Predictions of a model fitted to DFT for materials that may not exist.

We ran ML-r2SCAN+rVV10 on monolayer WSSe (Se side down) on Cu(100) and found that its unrelaxed work of separation is 0.83 J/m². When monolayer MoSe2 on NiAl(110) is calculated with ML-r2SCAN+rVV10, the unrelaxed work of separation is 0.74 J/m². We ran ML-r2SCAN+rVV10 on CoSi₂(111)/ML Sb₂Te₃ and found that its unrelaxed work of separation is 0.66 J/m². When monolayer SnS on Pd(111) is calculated with ML-r2SCAN+rVV10, the unrelaxed work of separation is 2.01 J/m².